Machine-learning estimates, not calculations

estimated hybrid DFT (HSE06) predicts that Mn at an interstitial site paired with Li at an interstitial site in InP has an E$_{bind}$ (isolated defects minus complex) for Li$_{\mathrm{i}}^{+1}$ + Mn$_{\mathrm{i}}^{0}$ → (Li$_{\mathrm{i}}$–Mn$_{\mathrm{i}}$)$^{+1}$ of 0.17 eV.
ML-DFT (r2SCAN) predicts that interstitial Zr (Zr$_{\mathrm{i}}$) diffusion in rhombohedral LiTaO$_3$ (q = +4) has a migration barrier of 2.54 eV.
surrogate hybrid DFT (HSE06) predicts that Ni at an interstitial site paired with a B-for-Si substitution in zinc-blende SiGe (F$\bar{4}$3m, no. 216) (an ordered alloy) has an E$_{bind}$ (isolated defects minus complex) for E$_F$ = E$_v$ + E$_g$/2 of 0.19 eV.
ML-estimated hybrid DFT (HSE06) gives an O-for-N substitution paired with a B-for-Al substitution in AlN (remark: shallow levels aren't counted) a (+1/-1) defect level above the top of the valence band of 5.05 eV.